These calculated values have been blurred a little, so none is exact

monoclinic HfO$_{2}$, carbon–silicon complex (C$_\text{O}$–Si$_\text{Hf}$)
functional: approximate HSE06
binding energy (positive if they attract) (C_O(+4) + Si_Hf(0) → C_O–Si_Hf(+4)): 2.92 eV